Surrogate-model predictions

Crystal, Symmetry, Case, Theory, Result
alpha-aluminum(III) oxide, -, vanadium interstitial defect paired with Al-site Y, estimated HSE, complex binding energy for Y_{Al}× + vanadium_{i}′ → (Y_{Al}–vanadium_{i})′ (energy released on pairing) 0.85 eV
polar orthorhombic HfO2, Pca21, nearest-neighbour pair of an extra O atom between lattice sites and the As-on-Hf substitution, ML-HSE06, "energy lowering upon pairing, As_Hf(+1) + O_i(0) → As_Hf–O_i(+1) 0.41 eV"